Estimates, from a fitted model

Columns: ML-estimated lowest direct gap [eV]; ML-estimated hardness [GPa]
Cd3Te2Cl2, 3.0 0.8
(NbH$_{3}$NH$_{3}$)$_{3}$La$_{2}$I$_{9}$, 2.0 1.6
BaGeN2, 3.8 7.6
ErCuSe$_{2}$, 2.0 2.3